Machine-learning estimates, not calculations

Crystal	Space group	System	Functional	Result
α-Al2O3	-	complex of B on the Al site and Ca substituting for Al	ML-estimated HSE06	complex binding energy for total charge -3 -0.23 eV
wurtzite AlN	-	substitutional indium on the aluminum sublattice next to manganese at an aluminum site	surrogate HSE06	charge-conserving binding energy for In_Al(0) + Mn_Al(+1) → In_Al–Mn_Al(+1) 0.07 eV
bixbyite Y2O3	-	Ge_Y substitutional defect and Lu occupying one Y site on neighbouring sites	ML-predicted HSE06	complex binding energy, Ge_Y(+1) + Lu_Y(0) → Ge_Y–Lu_Y(+1) 0.15 eV
zinc-blende GaAs	-	vacancy of As next to interstitial Mn	surrogate HSE06	binding energy (positive if they attract) (Fermi level at the conduction band's bottom) 1.49 eV
β-Si3N4	P63/m	Ge on the Si site paired with a Si interstitial	ML-HSE06	pair binding energy for a Fermi level at the valence band's top 0.16 eV
Hf0.5Zr0.5O2 in hafnia's polar orthorhombic form, with Hf and Zr in alternate (001) planes	-	Cd in place of one Hf atom paired with Zn substituting for Zr	ML-predicted HSE06	binding energy of the +2 complex 0.68 eV
zinc-blende AlAs	F-43m	nearest-neighbour configuration of interstitial O and Se substituting for As	ML-estimated HSE06	binding energy for E_F pinned at the conduction band's bottom 0.12 eV
bixbyite In2O3	-	first-neighbour pair formed by Zr on the In sublattice and Ba at a site normally held by In	ML-HSE06	binding energy (positive if they attract) (Ba_In(+1) + Zr_In(+1) → Ba_In–Zr_In(+2)) 0 eV
Ge-I	-	Mn interstitial paired with an O_i interstitial	estimated HSE06	binding energy (attraction positive) for Mn_i(+1) + O_i(0) → Mn_i–O_i(+1) 0.68 eV
4H-SiC	P63mc	first-neighbour pair formed by a single F atom replacing C and Se occupying one Si site	surrogate HSE06	binding energy (Fermi level at the valence band's top) -1.44 eV
In0.5Ga0.5As, with In and Ga in alternate (001) planes (the real alloy is mostly random)	-	extra F atom between lattice sites with Be on the In sublattice as its nearest neighbour	estimated HSE06	binding energy (positive if they attract) (Fermi level at mid-gap) 0.35 eV
hexagonal La2O3	-	nearest-neighbour pair of one O atom in an interstitial position and C on the O sublattice	estimated HSE06	stabilization energy of the pair in C_O(+6) + O_i(0) → C_O–O_i(+6) 0.82 eV
monoclinic ZrO2	-	one Sb atom in place of a host Zr atom as a nearest neighbour of Hf occupying one Zr site	ML-estimated HSE06	neutral-state association energy -0.01 eV
wurtzite GaN	-	W_Ga-Li_i complex	ML-predicted HSE06	binding energy (positive if they attract) (W_Ga(+2) + Li_i(+1) → W_Ga–Li_i(+3)) -0.83 eV
silicon	-	Cr interstitial next to interstitial Ni	ML-predicted HSE06	complex binding energy for total charge 0 0.3 eV
zinc-blende InP	F-43m	complex of Al in place of one In atom and a F atom occupying a P site	estimated HSE06	charge-neutral pair binding energy 0.36 eV